None of the values below was calculated or measured; each is a machine-learned estimate of what the named method would yield. Some random noise has been added.

Modelling a vacancy whose nearest neighbours include three S and one As in Si with surrogate HSE06, one finds that the total association energy (energy released when the vacancy and all dopants come together, all species neutral) is 10.06 eV.
The short answer is that the surrogate HSE06 interstitial binding energy (relative to the existing neutral cluster and a distant neutral interstitial, positive if bound) for a vacancy whose nearest neighbours include two B in silicon with the W interstitial attached is 3.9 eV.
Q: What is the surrogate HSE06 pairwise binding energy for Ru substituting for Ge in the first coordination shell of C at an interstitial site in SiGe (F-43m) (remark: all defects neutral)? A: 1.5 eV.
We consider a dopant-vacancy complex of composition Ga2SnV in silicon, for which the surrogate HSE06 total complex binding energy (summed formation energies of the neutral constituents minus that of the neutral cluster) is 4.3 eV.
With the surrogate HSE06 functional, the capture energy (drop in energy on adding one neutral interstitial to the neutral cluster) for the defect in Si (Fd-3m) made by adding one Li atom in an interstitial position to a vacancy whose nearest neighbours include two Bi works out to 1.5 eV.
The defect binding energy (pair and separate parts all uncharged, positive means bound) that surrogate HSE06 assigns to the nearest-neighbour configuration of an extra C atom between lattice sites and Nb substituting for Ge in SiGe (F-43m) is 3.09 eV.
When SiGe, ordered as zinc blende (the real alloy is random) with the Ni interstitial sitting right next to the F interstitial is treated with surrogate HSE06, the pair stabilization energy (energy saved by combining two neutral defects into a neutral complex) is 1.0 eV.
For the vacancy-dopant cluster binding energy (amount by which the neutral cluster lies below all its isolated neutral parts) of a vacancy decorated with two Te and one Sb on adjacent substitutional sites in silicon, surrogate HSE06 yields 7.4 eV.
